ML-HSE06 predicts that mercury aluminum bromide (HgAlBr4) (P-1) has a predicted energy gap of 3.4 eV.

ML-r2SCAN predicts that Zn0.29In0.26Al0.24Ga0.21O1.355 glass (remark: a learned potential made the glass) has a total dielectric constant (electronic + ionic) of 12.

ML-r2SCAN predicts that the Tl_La + La_Tl antisite pair in lanthanum thallium oxide (LaTlO3) (P6_3cm) (charge: 0) has a defect formation energy E_form of a closely spaced antisite pair of 1.3 eV.

ML-HSE06 with spin–orbit coupling predicts that the In0.625Al0.25Ga0.125As0.4375Sb0.5625/Al0.375In0.625As heterojunction, pseudomorphic on In0.625Al0.375P(001) (remark: this method failed a lab check) has a conduction band offset of In0.625Al0.375As with respect to In0.625Al0.25Ga0.125As0.4375Sb0.5625 of -0.1 eV.

ML-r2SCAN+U predicts that calcium indium chromium fluoride (CaIn2CrF6) (Pmmn) has a predicted energy gap of 1.8 eV.

ML-PBEsol predicts that the (0001) intermetallic TiTc2 surface (P6_3/mmc) has an electron work function of 3.5 eV.

an ML model of an optimally tuned hybrid with spin-orbit coupling gives zinc tin oxide (ZnSnO3) (R-3) a predicted energy gap of 4.1 eV.

ML-r2SCAN predicts that magnesium tungsten carbide (MgW2C3) (C2/m) has a formation enthalpy of 0.0 eV atom⁻¹.